Machine-learning estimates, not calculations

Calculations on hexagonal NbSe2(0001) deposited on P-AuBr(001) with ML-predicted r2SCAN+rVV10 (remark: this method failed a lab check: work of separation) yield a work of separation per unit area of 0.26 J/m².
With ML-predicted r2SCAN+rVV10, we obtain for cubic ScS(100) deposited on orthorhombic Cu3AsS4(010) (remark: this method failed a lab check: work of separation) a work of separation per unit area of 1.54 J/m².
With ML-predicted r2SCAN+rVV10, we obtain for In(101) on CaO(110) (rock salt structure) (remark: this method failed a lab check: a work of adhesion's change between two substrates) an interface separation energy of 1.21 J/m².
With ML-predicted r2SCAN+rVV10, we obtain for orthorhombic Ba2ZnAs2(110) deposited on monoclinic PbTi3O7(001) a work of separation per unit area of 0.9 J/m².
Calculations on F-43m InP(110) on I4/mcm BaTe2(101) with ML-predicted r2SCAN+rVV10 yield a work of separation per unit area of 0.85 J/m².
With ML-predicted r2SCAN+rVV10, we obtain for NaCl-type InTe(111) deposited on trigonal AgScSe2(10-14) (remark: this method failed a lab check: work of separation) a work of separation per unit area of 0.76 J/m².
Calculations on a TiN(001) coating on SiC(10−10) (4H type) with ML-predicted r2SCAN+rVV10 (remark: this method failed its lab check) yield an interface separation energy of 2.23 J/m².
Calculations on TiAl3-type NbGa3(001) deposited on rutile-type IrO2(100) with ML-predicted r2SCAN+rVV10 yield a work of separation per unit area of 3.31 J/m².
Calculations on CsCl-type TiRe(100) deposited on AlB2-type ThNi2(10-10) with ML-predicted r2SCAN+rVV10 yield a work of separation per unit area of 5.49 J/m².
Calculations on rhombohedral BiAlO3(11-20) deposited on α-BaCu2Se2(001) with ML-predicted r2SCAN+rVV10 yield a work of separation per unit area of 1.06 J/m².
With ML-predicted r2SCAN+rVV10, we obtain for zircon-type YVO4(110) deposited on orthorhombic BaBr2(101) a work of separation per unit area of 0.64 J/m².
Calculations on cubic Fe3O4(110) deposited on orthorhombic AlO2H(100) with ML-predicted r2SCAN+rVV10 (remark: this method failed a lab check: work of separation) yield a work of separation per unit area of 1.72 J/m².
Calculations on cubic PtAl(110) deposited on cubic LiCl(100) with ML-predicted r2SCAN+rVV10 (remark: this method failed a lab check: work of separation) yield a work of separation per unit area of 0.45 J/m².
With ML-predicted r2SCAN+rVV10, we obtain for face-centered cubic Rh(111) deposited on TaN(10-10) [P-62m] a work of separation per unit area of 4.48 J/m².
With ML-predicted r2SCAN+rVV10, we obtain for Al3Sc(111) on NaCl(110) (rock salt structure) (remark: this method failed a lab check: a work of adhesion's change between two substrates) an interface separation energy of 0.44 J/m².
Calculations on Pmmn Cu3Al(001) on Pnma PdGe(101) with ML-predicted r2SCAN+rVV10 yield a work of separation per unit area of 2.71 J/m².
With ML-predicted r2SCAN+rVV10, we obtain for tetragonal YSi2(101) deposited on tetragonal Hf3Ge2(111) a work of separation per unit area of 3.24 J/m².
Calculations on trigonal TiTe2(0001) deposited on orthorhombic Ta5B6(010) with ML-predicted r2SCAN+rVV10 yield a work of separation per unit area of 1.05 J/m².
With ML-predicted r2SCAN+rVV10, we obtain for hexagonal Hf2S(10-12) deposited on β-Co(100) a work of separation per unit area of 3.73 J/m².
Calculations on cubic YN(100) deposited on orthorhombic Ba2ZnSb2(010) with ML-predicted r2SCAN+rVV10 yield a work of separation per unit area of 0.55 J/m².
With ML-predicted r2SCAN+rVV10, we obtain for CrSi2-type NbGe2(10-11) deposited on hexagonal Cr2AlC(0001) a work of separation per unit area of 4.1 J/m².
Calculations on P4/nmm ZrSiS(001) on C2/m MgV2O6(001) with ML-predicted r2SCAN+rVV10 (remark: this method failed a lab check: work of separation) yield a work of separation per unit area of 0.4 J/m².
With ML-predicted r2SCAN+rVV10, we obtain for Fm-3m Au(100) on P4/nmm ZrSiSe(001) a work of separation per unit area of 0.76 J/m².
Calculations on hexagonal YB2(10-11) deposited on hexagonal Pm(0001) with ML-predicted r2SCAN+rVV10 yield a work of separation per unit area of 2.43 J/m².